# Estimates from a network trained on simulations for materials that may not exist (not calculations)

When the aluminum nitride (0001)–Sc₃CoC₄ interface is calculated with ML-r2SCAN with HSE06 band edges (remark: this method failed a lab check), the n-type Schottky barrier height is 2.38 eV.

We ran ML-r2SCAN with HSE06 band edges on the AlGaAs₂(110)–scandium diboride interface (remark: this method failed a lab check) and found that its n-type Schottky barrier height is 0.80 eV.

When the SiGe(001)–trimolybdenum phosphide interface is calculated with ML-r2SCAN with HSE06 band edges (remark: this method failed a lab check), the n-type Schottky barrier height is 0.70 eV.

When the zinc sulfide (110)–titanium diantimonide interface is calculated with ML-r2SCAN with HSE06 band edges (remark: this method failed a lab check), the n-type Schottky barrier height is 1.37 eV.

We ran ML-r2SCAN with HSE06 band edges on Ti4P3 on diamond(110) (remark: this method failed a lab check) and found that its n-type Schottky barrier height is 4.36 eV.

We ran ML-r2SCAN with HSE06 band edges on Mo2N on 6H-SiC(0001) (remark: this method failed a lab check) and found that its n-type Schottky barrier height is 1.19 eV.

When the gallium arsenide (001)–strontium monosilicide interface is calculated with ML-r2SCAN with HSE06 band edges (remark: this method failed a lab check), the n-type Schottky barrier height is 0.41 eV.

We ran ML-r2SCAN with HSE06 band edges on the cadmium telluride (001)–YZn interface (remark: this method failed a lab check) and found that its n-type Schottky barrier height is 0.11 eV.

When the H-terminated diamond(001)–iridium ditelluride interface is calculated with ML-r2SCAN with HSE06 band edges (remark: this method failed a lab check), the n-type Schottky barrier height is 4.91 eV.

When the silicon(110)–AuGa interface, with Cl segregation is calculated with ML-r2SCAN with HSE06 band edges (remark: this method failed a lab check), the n-type Schottky barrier height is 0.58 eV.

When the InAlP₂(001)–Y₅Ge₃ interface is calculated with ML-r2SCAN with HSE06 band edges (remark: this method failed a lab check), the n-type Schottky barrier height is 0.80 eV.

When PtSi on BAs(001) is calculated with ML-r2SCAN with HSE06 band edges (remark: this method failed a lab check), the n-type Schottky barrier height is 1.41 eV.

We ran ML-r2SCAN with HSE06 band edges on the germanium(111)–titanium hydride interface (remark: this method failed a lab check) and found that its n-type Schottky barrier height is 0.53 eV.

When the α-Ga₂O₃(0001)–ZrNi₃ interface is calculated with ML-r2SCAN with HSE06 band edges (remark: this method failed a lab check), the n-type Schottky barrier height is 0.32 eV.

When VSi2 on InAs(001) is calculated with ML-r2SCAN with HSE06 band edges (remark: this method failed a lab check), the n-type Schottky barrier height is -0.40 eV.

When the zinc oxide (0001)–HfNi₂Ga interface is calculated with ML-r2SCAN with HSE06 band edges (remark: this method failed a lab check), the n-type Schottky barrier height is -0.91 eV.

We ran ML-r2SCAN with HSE06 band edges on the diamond(110)–Sc₃Si₅ interface (remark: this method failed a lab check) and found that its n-type Schottky barrier height is 4.29 eV.

When the AlGaN₂(10-10)–RuGa interface is calculated with ML-r2SCAN with HSE06 band edges (remark: this method failed a lab check), the n-type Schottky barrier height is 2.04 eV.

We ran ML-r2SCAN with HSE06 band edges on the zinc sulfide (001)–WRh₃ interface (remark: this method failed a lab check) and found that its n-type Schottky barrier height is 1.30 eV.

When the gallium arsenide (001)–PdSn₃ interface is calculated with ML-r2SCAN with HSE06 band edges (remark: this method failed a lab check), the n-type Schottky barrier height is 0.70 eV.

When the 6H-SiC(0001)–silver interface is calculated with ML-r2SCAN with HSE06 band edges (remark: this method failed a lab check), the n-type Schottky barrier height is 1.28 eV.

When the β-Ga₂O₃(001)–HfPd₃ interface is calculated with ML-r2SCAN with HSE06 band edges (remark: this method failed a lab check), the n-type Schottky barrier height is 0.32 eV.

When La3In on H-terminated diamond(001) is calculated with ML-r2SCAN with HSE06 band edges (remark: this method failed a lab check), the n-type Schottky barrier height is 3.68 eV.

When Ti3Rh5 on GaN(000-1) is calculated with ML-r2SCAN with HSE06 band edges (remark: this method failed a lab check), the n-type Schottky barrier height is 0.97 eV.

We ran ML-r2SCAN with HSE06 band edges on the gallium nitride (10-10)–IrSn interface (remark: this method failed a lab check) and found that its n-type Schottky barrier height is 1.33 eV.

When the α-Ga₂O₃(0001)–Zr₂Rh interface is calculated with ML-r2SCAN with HSE06 band edges (remark: this method failed a lab check), the n-type Schottky barrier height is 0.02 eV.

We ran ML-r2SCAN with HSE06 band edges on the Ga₂AsSb(001)–ScSn₂ interface (remark: this method failed a lab check) and found that its n-type Schottky barrier height is -0.19 eV.

We ran ML-r2SCAN with HSE06 band edges on Ca5Au2 on AlGaN2(0001) (remark: this method failed a lab check) and found that its n-type Schottky barrier height is 1.19 eV.

We ran ML-r2SCAN with HSE06 band edges on the zinc sulfide (001)–scandium phosphide interface (remark: this method failed a lab check) and found that its n-type Schottky barrier height is 1.11 eV.

When the gallium arsenide (001)–TaRu interface is calculated with ML-r2SCAN with HSE06 band edges (remark: this method failed a lab check), the n-type Schottky barrier height is 0.63 eV.

When the silicon(001)–VCoSi interface, with W segregation is calculated with ML-r2SCAN with HSE06 band edges (remark: this method failed a lab check), the n-type Schottky barrier height is 0.57 eV.

When TiP on AlSb(001) is calculated with ML-r2SCAN with HSE06 band edges (remark: this method failed a lab check), the n-type Schottky barrier height is 0.97 eV.